Learned estimates of DFT results for real and hypothetical materials (not calculations).

Sr2ZnSb2 (space group Ibam), Zn on Sb's site by ML-HSE (remark: further charges may be stable) -> trap level Et − Ev (+1/0) 0.47 eV
Pbcm PbO(100) on Fd-3m Ge(110) by ML-r2SCAN+rVV10 with HSE06 band edges -> barrier height for holes going from the film to the substrate -1.30 eV
melt-quenched amorphous Si35C42H23 (density 2.415 g/cm³) by ML-r2SCAN+rVV10 (remark: a learned potential made the glass) -> formation energy 0.08 eV atom⁻¹
Pt (100)/V8N (100) interface by ML-r2SCAN+rVV10 (remark: this method failed a lab check) -> interfacial work of separation 6.45 J/m2
W3Tc in contact with a-ZrO2, with 7 interfacial O atoms per nm² by ML-r²SCAN (remark: a learned potential made the glass) -> work of separation with slabs frozen at the interface geometry 2.90 J/m2
Sb0.49S0.4As0.11 glass by ML-r2SCAN with HSE06's shift (remark: a learned potential made the glass; this method failed a lab check) -> estimated Tauc gap energy ET 0.76 eV
orthorhombic Hg2MgTe3 (space group Imm2), (010)-oriented surface, from the bulk band edges by ML-HSE -> ionization potential (IP) 5.69 eV
Te0.31S0.31Ge0.29Sb0.09 glass by ML-r2SCAN+D3 (remark: a learned potential made the glass) -> formation energy -0.10 eV atom⁻¹
orthorhombic Ba5Ge2N6 (space group P2_12_12_1), (001)-oriented surface by ML-r²SCAN -> ionization potential (IP) 1.77 eV
cubic CuI (100)/AgCu2PS4 (010) interface by ML-r2SCAN+rVV10 (remark: this method failed a lab check) -> interfacial work of separation 0.42 J/m2
elemental silver, dilute Sc solute by ML-r²SCAN -> enthalpy of solution from the pure element -0.50 eV
orthorhombic BaInF5 (space group P2_12_12_1), (100)-oriented surface, from the bulk band edges by ML-HSE -> ionization potential (IP) 9.69 eV